Estimates for ideal, clean interfaces

We ran ML-predicted r2SCAN+rVV10 on Ho(0001)/NbGa3(101) and found that its work of separation is 3.2 J m-2.
We ran ML-predicted r2SCAN+rVV10 on Ti2GaC(10-10)/TiO2(110) (P4_2/mnm) (remark: this method failed a lab check: work of separation) and found that its work of separation is 1.9 J m-2.